Machine-learning estimates, not calculations

We ran surrogate HSE06 on Y on Ga's site next to interstitial N in beta-Ga2O3 and found that its fixed-charge binding energy (q = 0) is 0.18 eV.
When an extra Cu atom between lattice sites and Ga on the Zr sublattice side by side in monoclinic ZrO2 is calculated with estimated HSE06 (remark: shallow levels aren't counted), the transition level above valence band (+1/0) is 2.72 eV.
We ran estimated HSE06 on Ta on Hf's site next to Zn on Hf's site in HfZrO4 (space group Pc) (an ordered alloy) and found that its binding energy (positive if they attract) (between neutral defects) is 4.02 eV.
When a complex of the Zn interstitial and the Hf-on-Zn substitution at nearest-neighbour separation in wurtzite ZnO is calculated with ML-HSE06, the binding energy evaluated at the conduction band's bottom is -0.7 eV.
We ran ML-estimated HSE06 on As on the Si sublattice directly beside Bi substituting for C in 4H-SiC and found that its Fermi-level-dependent binding energy at the conduction band's bottom is 0.92 eV.
We ran ML-estimated HSE06 on a nearest-neighbor pair of a P atom occupying an O site and a Be atom occupying a Hf site in monoclinic HfO2 (space group P21/c) and found that its binding energy with the Fermi level at the conduction band's bottom is 0.45 eV.
We ran ML-HSE06 on Lu on Al's site next to Ti on Al's site in α-Al2O3 and found that its binding energy evaluated at the conduction band's bottom is 0.34 eV.
We ran ML-predicted r2SCAN on Ga_Al bound to a nearest-neighbour Al vacancy, q = -3 in AlAs (zinc-blende) and found that its kinetic barrier to long-range diffusion is 2 eV.
When the nearest-neighbour configuration of one Ga atom in place of a host O atom and Sc occupying one Ce site in fluorite CeO2 is calculated with ML-HSE06 (remark: shallow levels aren't counted), the transition level above valence band (-1/-2) is 2.83 eV.
When the nearest-neighbour pair of Se substituting for N and the In-on-Al substitution in wurtzite AlN (space group P63mc) is calculated with surrogate HSE06 (remark: shallow levels aren't counted), the energy of the 0/-1 transition above the valence band top is 5.5 eV.
When a Fe atom occupying a Ga site next to a Ga_As substitution in ZB GaAs is calculated with surrogate HSE06, the binding energy (positive if they attract) (Fermi level at mid-gap) is 0.64 eV.
We ran ML-predicted HSE06 on the O vacancy beside a Fe_Si substitution in α-quartz SiO2 (space group P3221) (remark: shallow levels aren't counted) and found that its ε(+2/+1) referenced to the valence band edge is 0.07 eV.